Surrogate-model predictions

ML-predicted r²SCAN+rVV10 gives α-V3S(100) on top of zinc-blende AgI(100) (remark: this method failed a lab check: work of separation) a separation work of 1.4 J/m^2.

ML-predicted r²SCAN+rVV10 gives tetragonal TiAl(110) on top of rhombohedral Ba2NF(10-14) (remark: this method failed a lab check: work of separation) a separation work of 1.8 J/m^2.

ML-predicted r²SCAN+rVV10 gives Pm-3m NbRh3(100) on P-6m2 ZrTe(11-20) a separation work of 3.1 J/m^2.

ML-predicted r²SCAN+rVV10 predicts that TiSi2(021) [Cmcm] on top of tetragonal Si3Ge(112) [diamond structure (110)] (remark: this method failed a lab check: work of separation) has a separation work of 2.1 J/m^2.

ML-predicted r²SCAN+rVV10 predicts that orthorhombic YSi(010) on top of face-centered cubic Al(100) has a separation work of 1.8 J/m^2.

ML-predicted r²SCAN+rVV10 gives full-Heusler Co2FeAl(110) on top of rhombohedral B(11-20) (remark: this method failed a lab check: work of separation) a separation work of 3.5 J/m^2.

ML-predicted r²SCAN+rVV10 gives cubic YSe(100) on top of trigonal Nd2O2Se(01-11) (remark: this method failed a lab check: work of separation) a separation work of 1.1 J/m^2.

ML-predicted r²SCAN+rVV10 gives P63/mmc NbSe2(0001) on F-43m TiNiSn(100) (remark: this method failed a lab check: work of separation) a separation work of 1.6 J/m^2.

ML-predicted r²SCAN+rVV10 predicts that monoclinic YNbO4(010) on top of orthorhombic BiInO3(110) has a separation work of 0.6 J/m^2.

ML-predicted r²SCAN+rVV10 predicts that cubic LaH2(111) on top of tetragonal Th2N2Te(101) (remark: this method failed a lab check: work of separation) has a separation work of 0.8 J/m^2.

ML-predicted r²SCAN+rVV10 predicts that Fm-3m Cu(110) on Pm-3m HoMg(110) has a separation work of 2.9 J/m^2.

ML-predicted r²SCAN+rVV10 gives P4/mcc NbTe4(111) on P-62m Pd2Si(10-10) a separation work of 1.6 J/m^2.

ML-predicted r²SCAN+rVV10 gives cubic Mo3Ge(100) on top of cubic Ni3Ge(100) a separation work of 5.2 J/m^2.

ML-predicted r²SCAN+rVV10 gives tetragonal PtS(101) on top of cubic BaO(100) a separation work of 0.5 J/m^2.

ML-predicted r²SCAN+rVV10 predicts that orthorhombic YGe(010) on top of orthorhombic Cs2Se3(010) (remark: this method failed a lab check: work of separation) has a separation work of 1.4 J/m^2.

ML-predicted r²SCAN+rVV10 predicts that the TaN(110) (rock salt type)–Nb(110) interface (remark: this method has passed no lab check, and failed one on pairs that react) has an ideal work of separation (W_sep) of 4.2 J/m^2.

ML-predicted r²SCAN+rVV10 gives Mn5Si3-type Ti5Si3(10-11) on top of trigonal Ta2C(01-11) a separation work of 3.8 J/m^2.

ML-predicted r²SCAN+rVV10 gives orthorhombic NiGe(001) on top of hexagonal AuSn(10-10) a separation work of 1.6 J/m^2.

ML-predicted r²SCAN+rVV10 predicts that FeB-type ZrGe(001) on top of orthorhombic PdGe(011) has a separation work of 1.9 J/m^2.

ML-predicted r²SCAN+rVV10 predicts that P63/mmc Ti(10-11) on P42/n Zr3Si(100) has a separation work of 3.8 J/m^2.

ML-predicted r²SCAN+rVV10 predicts that WC-type ZrTe(10-10) on top of α-Co2Si(001) has a separation work of 1.5 J/m^2.

ML-predicted r²SCAN+rVV10 gives hexagonal NiAs(10-10) on top of orthorhombic Bi2TeO5(100) (remark: this method failed a lab check: work of separation) a separation work of 0.3 J/m^2.

ML-predicted r²SCAN+rVV10 predicts that monoclinic As2Te3(001) on top of monoclinic YTaO4(001) has a separation work of 0.3 J/m^2.

ML-predicted r²SCAN+rVV10 predicts that Fm-3m YB12(110) on Fm-3m NaBr(110) (remark: this method failed a lab check: work of separation) has a separation work of 0.6 J/m^2.

ML-predicted r²SCAN+rVV10 predicts that body-centered tetragonal Pa(110) on top of hexagonal close-packed Lu(0001) has a separation work of 3 J/m^2.

ML-predicted r²SCAN+rVV10 gives rhombohedral Sb(0001) on top of rhombohedral SrSn2As2(0001) a separation work of 0.6 J/m^2.

ML-predicted r²SCAN+rVV10 predicts that Pm-3m ScAl3(110) on Pnma SrNbO3(010) has a separation work of 2.2 J/m^2.

ML-predicted r²SCAN+rVV10 gives chalcopyrite CuAlTe2(110) on top of orthorhombic Rh2S3(001) a separation work of 1.2 J/m^2.

ML-predicted r²SCAN+rVV10 predicts that cubic LaH2(110) on top of trigonal Mg3Sb2(0001) (remark: this method failed a lab check: work of separation) has a separation work of 1.3 J/m^2.

ML-predicted r²SCAN+rVV10 predicts that tetragonal CuAu(101) on top of tetragonal Mo5Ge3(110) has a separation work of 3.1 J/m^2.

ML-predicted r²SCAN+rVV10 predicts that Pm-3m CoGa(110) on P-3m1 AgScSe2(10-10) (remark: this method failed a lab check: work of separation) has a separation work of 1.3 J/m^2.

ML-predicted r²SCAN+rVV10 gives R-3m Sr3V2O8(0001) on P63/mmc InGaO3(0001) a separation work of 0.6 J/m^2.